Output of a DFT surrogate for real and hypothetical materials (not first-principles results).

Within ML-r²SCAN, triclinic KYb(SO4)2 (space group P-1) is found to have a CBM effective mass of 45 mₑ.

rhombohedral Ra4MgRe2O12 (radium magnesium rhenium oxide) (space group R-3m) was studied in ML-r²SCAN, where its CBM effective mass equals 1.7 mₑ.

monoclinic NiIrCl5 (nickel iridium chloride) (space group C2/c) was studied in ML-r²SCAN+U+rVV10, where its CBM effective mass equals 7 mₑ.

rhombohedral CdGa2Si6Se2 (space group R-3m) (carriers: electrons) was studied in ML-HSE06 with spin-orbit coupling where it matters, over all directions, where its CBM effective mass equals 0.4 mₑ.

Within ML-r²SCAN+rVV10, monoclinic PbTcF6 (lead technetium fluoride) (space group C2/m) is found to have a CBM effective mass of 15 mₑ.

Within ML-r²SCAN, orthorhombic YCs5Te4 (yttrium cesium telluride) (space group Immm) is found to have a CBM effective mass of 0.6 mₑ.

monoclinic CuMo2TlO8 (copper molybdenum thallium oxide) (space group C2/c) was studied in ML-r²SCAN, where its CBM effective mass equals 1.7 mₑ.

monoclinic CaLaTaO4F2 (space group C2/c) was studied in ML-r²SCAN, where its CBM effective mass equals 5 mₑ.